Estimated by a model fitted to DFT

surrogate HSE06 gives an extra, interstitial H atom beside a P atom occupying a Hf site in monoclinic HfO2 [P21/c] a neutral binding energy of 3.48 eV. ML-predicted HSE06 predicts that Fe at a site normally held by Al as a nearest neighbour of the Cr interstitial in α-Al2O3 [R-3c] has a binding energy for Fe_Al(-2) + Cr_i(-1) → Fe_Al–Cr_i(-3) of 0.84 eV. ML-HSE06 predicts that a nearest-neighbor pair of a Mg atom occupying a Ga site and La at a Ga site in beta-Ga2O3 [C2/m] has a Fermi-level-dependent binding energy at mid-gap of 0.07 eV.